ML-r2SCAN predicts that LaScF₆ (Fm-3m) (at 300 K) has a monoisotopic lattice thermal conductivity of 2.41 W/(m K). ML-r2SCAN+rVV10 predicts that Mg2MnBi2 (Ibam) (at 300 K) has a monoisotopic lattice thermal conductivity of 1.47 W/(m K).